Machine-learning estimates, not calculations

With ML-predicted r2SCAN+rVV10, we obtain for I4/mmm TiGa3(101) with a Pnma titanium monosilicide (210) overlayer a work of separation (WoS) of 2.6 J/m². With ML-predicted r2SCAN+rVV10, we obtain for I41/amd GdVO4(110) on P-62m NaO(0001) a work of separation (WoS) of 1.01 J/m². Calculations on P6_3/mmc cadmium(0001) with an I4_1/amd molybdenum monoboride (001) overlayer with ML-predicted r2SCAN+rVV10 yield a work of separation (WoS) of 1.73 J/m². Calculations on P4/mmm CoPt(100) with a R32 trinickel diselenide (01-12) overlayer with ML-predicted r2SCAN+rVV10 yield a work of separation (WoS) of 2.34 J/m².